Surrogate-model predictions

ML-r2SCAN+rVV10 predicts that Cmcm YSi(001) on P63/mmc SrIn2P2(0001) (remark: this method failed a lab check: work of separation) has an ideal work of separation (W_sep) of 1.71 J/m².
ML-r2SCAN+rVV10 predicts that V2AlC (0001) [P63/mmc] covered by Re (0001) [P63/mmc] has an ideal work of separation (W_sep) of 5.88 J/m².
ML-r2SCAN+rVV10 predicts that HgCdO2 (11-1) [C2/m] covered by MoP (10-10) [P-6m2] (remark: this method failed a lab check: work of separation) has an ideal work of separation (W_sep) of 1.46 J/m².
ML-r2SCAN+rVV10 predicts that TlInS2 (0001) [P63/mmc] covered by GaSe (0001) [P-6m2] has an ideal work of separation (W_sep) of 0.21 J/m².
ML-r2SCAN+rVV10 gives Pnnm InS(100) on Cmce KO(110) an ideal work of separation (W_sep) of 0.57 J/m².
ML-r2SCAN+rVV10 predicts that SrCl2 (110) [Fm-3m] covered by TiB2 (10-11) [P6/mmm] (remark: this method failed a lab check: work of separation) has an ideal work of separation (W_sep) of 0.55 J/m².
ML-r2SCAN+rVV10 gives YGe3 (001) [Cmcm] covered by Mg (10-11) [P63/mmc] an ideal work of separation (W_sep) of 1.57 J/m².
ML-r2SCAN+rVV10 gives AlN (11-20) [P63mc] covered by PrPt2 (111) [Fd-3m] (remark: this method failed a lab check: work of separation) an ideal work of separation (W_sep) of 2.33 J/m².
ML-r2SCAN+rVV10 gives Pb2OClF (010) [Cmme] covered by FeCo (110) [Pm-3m] (remark: this method failed a lab check: work of separation) an ideal work of separation (W_sep) of 0.73 J/m².
ML-r2SCAN+rVV10 gives HfRu (110) [Pm-3m] covered by LaCuO3 (01-12) [R-3c] an ideal work of separation (W_sep) of 6.39 J/m².
ML-r2SCAN+rVV10 gives BaMgF4 (010) [Cmc21] covered by La2O3 (110) [Ia-3] an ideal work of separation (W_sep) of 1.24 J/m².
ML-r2SCAN+rVV10 gives Mg (0001) [P63/mmc] covered by TiH2 (101) [I4/mmm] an ideal work of separation (W_sep) of 1.79 J/m².
ML-r2SCAN+rVV10 gives K2PtCl6 (100) [Fm-3m] covered by AgI (100) [F-43m] an ideal work of separation (W_sep) of 0.29 J/m².
ML-r2SCAN+rVV10 gives Fd-3m PrMg2(100) on R-3m KLaO2(0001) (remark: this method failed a lab check: work of separation) an ideal work of separation (W_sep) of 0.27 J/m².
ML-r2SCAN+rVV10 gives ZnFe2O4 (100) [Fd-3m] covered by PbS (100) [Fm-3m] an ideal work of separation (W_sep) of 1.2 J/m².
ML-r2SCAN+rVV10 gives Ba2BiSbO6 (11-20) [R-3] covered by Zr2InN (0001) [P63/mmc] (remark: this method failed a lab check: work of separation) an ideal work of separation (W_sep) of 3.84 J/m².
ML-r2SCAN+rVV10 predicts that As2Te3 (001) [C2/m] covered by NbRu (111) [P4/mmm] (remark: this method failed a lab check: work of separation) has an ideal work of separation (W_sep) of 3.04 J/m².
ML-r2SCAN+rVV10 gives SnTe (111) [Fm-3m] covered by Lu (0001) [P63/mmc] (remark: this method failed a lab check: work of separation) an ideal work of separation (W_sep) of 2.21 J/m².
ML-r2SCAN+rVV10 predicts that CaHCl (001) [P4/nmm] covered by TaRu (110) [P4/mmm] (remark: this method failed a lab check: work of separation) has an ideal work of separation (W_sep) of 0.51 J/m².
ML-r2SCAN+rVV10 gives Hf5Te4 (110) [I4/m] covered by MgPd (111) [Pm-3m] an ideal work of separation (W_sep) of 1.74 J/m².
ML-r2SCAN+rVV10 gives ThS2 (001) [Pnma] covered by Re (0001) [P63/mmc] (remark: this method failed a lab check: work of separation) an ideal work of separation (W_sep) of 2.39 J/m².
ML-r2SCAN+rVV10 gives Fe(110) on YSi(111) (CrB structure) (remark: this method has passed no lab check, and failed one on pairs that react) a separation work of 3.13 J/m².
ML-r2SCAN+rVV10 gives CoAl2O4 (100) [Fd-3m] covered by ScRh3 (110) [Pm-3m] (remark: this method failed a lab check: work of separation) an ideal work of separation (W_sep) of 3.04 J/m².
ML-r2SCAN+rVV10 predicts that Cmcm Hf3AlN(021) on Pm-3m LaMg(110) has an ideal work of separation (W_sep) of 2.5 J/m².